1. Be₃Ba–a-SiO₂ interface: ML-r2SCAN (remark: a learned potential made the glass; this method failed a lab check) effective work function 2.83 eV
2. crystalline HfTaN₂–a-HfSiO₄ interface: ML-r2SCAN (remark: a learned potential made the glass; this method failed a lab check) effective work function 4.67 eV
3. Ag3Ti on amorphous HfSiO4 with 2 O/nm² between them: ML-r2SCAN (remark: a learned potential made the glass; this method failed a lab check) effective work function 4.35 eV
4. HfTa–a-Al₂O₃ interface: ML-r2SCAN (remark: a learned potential made the glass; this method failed a lab check) effective work function 3.69 eV